Estimates for ideal, clean interfaces

Formula  Functional  Remark  Result
Fd-3m ZrW2 (110) on top of P21/c lanthanum tantalate (100)  ML-predicted r2SCAN+rVV10  this method failed a lab check: work of separation  separation work 2.1 J m-2
Fm-3m Cu(100) on P6/mmm MgB2(10-10)  ML-predicted r2SCAN+rVV10  -  separation work 3.3 J m-2
niobium (110)/tantalum nitride (11−20) (ε-TaN structure) interface  ML-predicted r2SCAN+rVV10  this method has passed no lab check, and failed one on pairs that react  ideal work of separation (W_sep) 3.9 J m-2
P63/mmc Ta3AlC2 (0001) on top of Fm-3m calcium fluoride (110)  ML-predicted r2SCAN+rVV10  this method failed a lab check: work of separation  separation work 0.8 J m-2
I4/mmm titanium hydride (112) on top of Pnma NdRhO3 (100)  ML-predicted r2SCAN+rVV10  this method failed a lab check: work of separation  separation work 3.5 J m-2
Pmn21 Cu2CdSiSe4 (010) on top of R-3m thallium bismuth telluride (01-12)  ML-predicted r2SCAN+rVV10  -  separation work 0.3 J m-2
Pnma dinickel germanide (100) on top of Pm-3n V3Ge (100)  ML-predicted r2SCAN+rVV10  -  separation work 3.7 J m-2
P63/mmc boron nitride (0001) on top of P63/mmc lanthanum fluoride selenide (0001)  ML-predicted r2SCAN+rVV10  -  separation work 0.3 J m-2
P4/mcc niobium tetratelluride (111) on top of P-31m ditantalum nitride (0001)  ML-predicted r2SCAN+rVV10  -  separation work 3 J m-2
platinum (111)/silicon carbide (10−10) (4H structure) interface  ML-predicted r2SCAN+rVV10  this method failed its lab check  ideal work of separation (W_sep) 3.8 J m-2
Fm-3m hafnium nitride (100) on top of R-3c indium fluoride (11-20)  ML-predicted r2SCAN+rVV10  this method failed a lab check: work of separation  separation work 2.9 J m-2
Fm-3m Co2MnGa(110) on Pnma Cr3C2(001)  ML-predicted r2SCAN+rVV10  -  separation work 4.6 J m-2
F-43m GaSb(110) on P-3m1 TiS2(0001)  ML-predicted r2SCAN+rVV10  -  separation work 0.3 J m-2
Pm-3m niobium monoxide (100) on top of Pm-3n V3Sn (100)  ML-predicted r2SCAN+rVV10  -  separation work 4.3 J m-2
P63/mmc Os(0001) on P63/mmc PdTe(0001)  ML-predicted r2SCAN+rVV10  -  separation work 3.2 J m-2
Pm-3m YMg(100) on R-3m CaGa2As2(10-14)  ML-predicted r2SCAN+rVV10  this method failed a lab check: work of separation  separation work 2.1 J m-2
I4/mcm dihafnium silicide (101) on top of Fm-3m tantalum carbide (100)  ML-predicted r2SCAN+rVV10  -  separation work 3.1 J m-2
Pm-3m Ti3AlC (110) on top of Cmcm Zr3AlN (001)  ML-predicted r2SCAN+rVV10  -  separation work 3.7 J m-2
R-3m PtCoO2(0001) on Pm-3m NdB6(111)  ML-predicted r2SCAN+rVV10  -  separation work 4.8 J m-2
Pm-3m HoTl (111) on top of R-3c lanthanum aluminate (0001)  ML-predicted r2SCAN+rVV10  this method failed a lab check: work of separation  separation work 1.6 J m-2
Fm-3m strontium selenide (100) on top of P42/mnm magnesium fluoride (110)  ML-predicted r2SCAN+rVV10  -  separation work 0.5 J m-2
F-43m aluminum phosphide (100) on top of Cmcm La3TaO7 (100)  ML-predicted r2SCAN+rVV10  -  separation work 2 J m-2
nickel (111)/titanium disilicide (010) (C54 structure) interface  ML-predicted r2SCAN+rVV10  this method has passed no lab check, and failed one on pairs that react  ideal work of separation (W_sep) 4.1 J m-2
Pm-3m MgAu (100) on top of Pnma titanium monosilicide (110)  ML-predicted r2SCAN+rVV10  -  separation work 2.2 J m-2
Pm-3m SrHg (110) on top of Pm-3m PaIr3 (100)  ML-predicted r2SCAN+rVV10  -  separation work 3 J m-2
P6/mmm vanadium diboride (10-11) on top of R-3m RbLuSe2 (0001)  ML-predicted r2SCAN+rVV10  this method failed a lab check: work of separation  separation work 0.4 J m-2
I4/mmm titanium hydride (101) on top of Pmn21 silver thioarsenate (110)  ML-predicted r2SCAN+rVV10  this method failed a lab check: work of separation  separation work 1.5 J m-2
R-3m molybdenum diboride (10-14) on top of F-43m gallium arsenide (110)  ML-predicted r2SCAN+rVV10  this method failed a lab check: work of separation  separation work 1.5 J m-2
Ia-3 La2O3(110) on Pnma SrSnO3(001)  ML-predicted r2SCAN+rVV10  -  separation work 1.8 J m-2
Pm-3m LaPd3 (110) on top of P63/mmc carbon (0001)  ML-predicted r2SCAN+rVV10  -  separation work 0.8 J m-2
CuAu (101)/strontium molybdate (001) (scheelite type) interface  ML-predicted r2SCAN+rVV10  this method failed a lab check: a work of adhesion's change between two substrates  ideal work of separation (W_sep) 0.5 J m-2
Fd-3m LaRh2 (100) on top of Pnma cesium sulfide (100)  ML-predicted r2SCAN+rVV10  this method failed a lab check: work of separation  separation work 0.9 J m-2